Estimates for ideal, clean interfaces

{"formula": "Fm-3m Au(100) on P6/mmm ThNi2(10-11)", "xc": "estimated r2SCAN+rVV10", "W_sep [J m-2]": 2.97}
{"formula": "LaTe(100)/ZnAs(100) interface", "xc": "estimated r2SCAN+rVV10", "remark": "this method failed a lab check: work of separation", "W_sep [J m-2]": 1.14}
{"formula": "Cr₂AlC(0001)/Sb₂TeSe₂(0001) interface", "xc": "estimated r2SCAN+rVV10", "remark": "this method failed a lab check: work of separation", "W_sep [J m-2]": 1.85}
{"formula": "BP(110)/CaMgC₂O₆(10-11) interface", "xc": "estimated r2SCAN+rVV10", "W_sep [J m-2]": 0.37}
{"formula": "Y(0001) coating on Ga₂O₃(0001) (corundum type)", "xc": "estimated r2SCAN+rVV10", "remark": "this method failed a lab check: a work of adhesion's change between two substrates", "W_sep [J m-2]": 3.01}
{"formula": "NiAs(10-10)/Bi₂Se₃(0001) interface", "xc": "estimated r2SCAN+rVV10", "remark": "this method failed a lab check: work of separation", "W_sep [J m-2]": 0.3}
{"formula": "Fm-3m ZrN(100) on I4/mmm Ca4P2O(001)", "xc": "estimated r2SCAN+rVV10", "remark": "this method failed a lab check: work of separation", "W_sep [J m-2]": 0.91}
{"formula": "Pd₂Si(0001)/Er(0001) interface", "xc": "estimated r2SCAN+rVV10", "W_sep [J m-2]": 3.89}
{"formula": "La(001) coating on FeSi-type RhSi(001)", "xc": "estimated r2SCAN+rVV10", "remark": "this method has passed no lab check, and failed one on pairs that react", "W_sep [J m-2]": 2.93}
{"formula": "Na₂O(111)/Ag₂MoO₄(111) interface", "xc": "estimated r2SCAN+rVV10", "W_sep [J m-2]": 0.84}
{"formula": "PdCoO₂(0001)/TiSi₂(010) (Cmcm) interface", "xc": "estimated r2SCAN+rVV10", "W_sep [J m-2]": 5.28}
{"formula": "Fm-3m YP(100) on Fd-3m HfW2(100)", "xc": "estimated r2SCAN+rVV10", "W_sep [J m-2]": 2.55}
{"formula": "Ta₅N₆(0001)/Mg₄Nb₂O₉(0001) interface", "xc": "estimated r2SCAN+rVV10", "remark": "this method failed a lab check: work of separation", "W_sep [J m-2]": 3.94}
{"formula": "ZrRu(110)/Sn(100) interface", "xc": "estimated r2SCAN+rVV10", "W_sep [J m-2]": 2.61}
{"formula": "TbAs(100)/Ba₂In₂O₅(100) interface", "xc": "estimated r2SCAN+rVV10", "remark": "this method failed a lab check: work of separation", "W_sep [J m-2]": 2.24}
{"formula": "P63/mmc Tl(0001) on Pbcn Mo2C(010)", "xc": "estimated r2SCAN+rVV10", "W_sep [J m-2]": 2.07}